According to ML-DFT (r2SCAN), Au2GaSb (R3m, #160) has a resistivity × MFP along the best axis of 9.9 ×10⁻¹⁶ Ω m².

At the ML-r²SCAN shifted to the HSE06 gap level, BaCa9Cd2Pd3O18 (R-3c, #167) shows a n (E ∥ c, λ = 589 nm) of 2.24.

At the ML-hybrid DFT (HSE06) level, RbNa2Li9Si12O30 (C2/m, #12) shows an estimated Eg^SOC of 6.55 eV.

According to ML-DFT (r2SCAN), IrPt2 (Cmcm, #63) has a reflectivity at 633 nm of 77.5 %.